Estimated by a model fitted to DFT

ML-estimated HSE06 predicts that one Cl atom in place of a host As atom in the first coordination shell of a single Cl interstitial in In0.5Ga0.5As, with In and Ga in alternate (001) planes (the real alloy is mostly random) has a binding energy at E_F = the conduction band's bottom of 1.27 eV.
ML-estimated HSE06 gives a complex of substitutional Al on the Si site and the Zn_Si substitutional defect at nearest-neighbour separation in 4H-SiC a fixed-charge binding energy (q = -1) of 0.09 eV.
estimated HSE06 predicts that substitutional La on the Al site next to the H_i defect in wurtzite AlN (remark: shallow levels aren't counted) has a location of ε(+1/-1) above the valence band edge of 3.5 eV.
ML-predicted HSE06 predicts that the first-neighbour pair formed by the Nb_In substitutional defect and interstitial O in bixbyite In2O3 has a binding energy evaluated at mid-gap of 0.63 eV.
ML-estimated HSE06 predicts that a nearest-neighbor pair of a Cu_i interstitial and Al at a Hf site in polar orthorhombic HfO2 has a binding energy of the complex formed via Al_Hf(-1) + Cu_i(-3) → Al_Hf–Cu_i(-4) of 0.19 eV.
surrogate HSE06 gives C on O's site next to Ta on Sc's site in bixbyite Sc2O3 a binding energy for C_O(+2) + Ta_Sc(+2) → C_O–Ta_Sc(+4) of -0.45 eV.
ML-estimated HSE06 gives Be on Si's site next to S on O's site in alpha-quartz SiO2 a binding energy when E_F lies at the conduction band's bottom of 0.7 eV.
ML-HSE06 predicts that Sr substituting for Zr as a nearest neighbour of C at an interstitial site in baddeleyite (ZrO2) (remark: shallow levels aren't counted) has a -3/-4 thermodynamic level below the CBM of 1.06 eV.
ML-predicted HSE06 predicts that Re occupying one Ga site immediately neighbouring the C-on-N substitution in wurtzite GaN (remark: shallow levels aren't counted) has a transition level above valence band (0/-1) of 3.19 eV.
ML-predicted HSE06 gives the Zr_B-Cr_i complex in BN [F-43m] a neutral binding energy of 2.09 eV.
surrogate HSE06 predicts that P at a C site paired with interstitial O in diamond (C) (remark: shallow levels aren't counted) has an energy of the +1/-1 transition above the valence band top of 2.57 eV.
ML-predicted HSE06 gives S occupying one O site with an extra O atom between lattice sites as its nearest neighbour in InGaZnO4 [P2/m] (an ordered alloy) (remark: shallow levels aren't counted) a 0/-2 level relative to the VBM of 2.8 eV.
ML-predicted r2SCAN predicts that Sb interstitial, q = 0 in Al2O3 [C2/m] (θ-phase) has an activation energy for migration of 0.24 eV.
ML-r2SCAN gives La_int [+3] in rutile GeO2 a migration barrier of 2.13 eV.
ML-predicted HSE06 predicts that Au migration by the interstitial mechanism in YF3 [Pnma] (orthorhombic, charge -1) has a diffusion barrier of 0.99 eV.
surrogate HSE06 gives Pd on Si's site next to interstitial Cr in silicon (remark: shallow levels aren't counted) a E_C − ε(+1/0) of 0.78 eV.
ML-HSE06 predicts that the +1 state of Cl substituting O and migrating via a O vacancy in TiO2 (anatase) has a migration barrier of 2.89 eV.
ML-estimated HSE06 gives a single Nb atom replacing Ga directly beside Sr on the Ga sublattice in beta-Ga2O3 [C2/m] a binding energy (positive if they attract) (Fermi level at the host's own trapped hole's level) of 0.12 eV.
ML-predicted HSE06 gives a Ca_W substitution paired with Cd substituting for W in 2H-WSe2 a reaction energy gain for Ca_W(-1) + Cd_W(-1) → Ca_W–Cd_W(-2) of 0.72 eV.
ML-estimated HSE06 gives a nearest-neighbor pair of Na in place of one Si atom and Br at an O site in zircon, ZrSiO4 (remark: shallow levels aren't counted) a +1/0 level relative to the VBM of 1.3 eV.
surrogate HSE06 predicts that tellurium in place of one oxygen atom beside cadmium on the hafnium site in hafnon (HfSiO4) (remark: shallow levels aren't counted) has a position of the +2/+1 level above the VBM of 1.59 eV.
ML-estimated HSE06 gives the Mg monovacancy adjacent to La substituting for Mg in MgO [Fm-3m] a binding energy for La_Mg(+1) + v_Mg(-2) → La_Mg–v_Mg(-1) of 1.21 eV.
ML-HSE06 predicts that the nearest-neighbour pair of I at a site normally held by O and Si occupying one Be site in wurtzite BeO [P63mc] has an energy gain upon I_O(-1) + Si_Be(0) → I_O–Si_Be(-1) of 2.72 eV.
surrogate HSE06 predicts that the C_La-Y_La complex in A-type La2O3 has a complex binding energy for total charge +3 of 0.48 eV.
ML-predicted HSE06 gives a nearest-neighbor pair of a missing silicon atom and a S_N substitution in β-Si3N4 a binding energy with pair and constituents neutral of 7.46 eV.
ML-predicted r2SCAN gives Nb_Zn–V_Zn pair carrying total charge +1 in ZnTe (zinc-blende) a migration barrier of 1.67 eV.
ML-HSE06 predicts that a complex of an extra, interstitial H atom and a K atom at an interstitial site in zinc-blende CdTe has an equilibrium binding energy at mid-gap of -0.18 eV.
surrogate r2SCAN predicts that Br on the Ni site paired with a Ni vacancy in NiSi [Pnma] (orthorhombic) has a hopping barrier for long-range diffusion of 2.3 eV.
ML-HSE06 predicts that a complex of substitutional Y on the Zr sublattice and a vacant Hf site in HfZrO4 [Pc] (an ordered alloy) (remark: shallow levels aren't counted) has a -1/-2 charge-state transition energy above the VBM of 1.87 eV.
surrogate r2SCAN predicts that Ge on interstitial sites [+1] in InP (zinc-blende) has a migration enthalpy of 0.9 eV.
ML-predicted HSE06 gives the Si_Ge-Cl_i complex in diamond-cubic Ge [Fd-3m] (remark: shallow levels aren't counted) a location of ε(+1/0) above the valence band edge of 0.7 eV.
estimated HSE06 predicts that sulfur substituting for oxygen paired with titanium at a zinc site in wurtzite ZnO has a binding energy (positive if they attract) (S_O(0) + Ti_Zn(+1) → S_O–Ti_Zn(+1)) of -0.08 eV.